Rough figures, taken from calculations and perturbed at random

At the approximate r2SCAN level, Pd on interstitial sites [0] in bixbyite Sc2O3 shows a hopping barrier for long-range diffusion (in all three dimensions) of 0.69 eV. According to approximate r2SCAN, the +3 state of interstitial Ga atoms in SiC (3C) has a kinetic barrier to long-range diffusion (in all three dimensions) of 2.69 eV. According to approximate r2SCAN, Ge migration by the interstitial mechanism in GaP in F-43m (zinc-blende, charge +2) has a migration barrier (in all three dimensions) of 1.54 eV. According to approximate r2SCAN, interstitial Cr in the +1 charge state in SiGe, ordered as zinc blende (the real alloy is random) (unpaired electrons: 5) has an energy barrier for diffusion (excluding formation) (in all three dimensions) of 0.63 eV.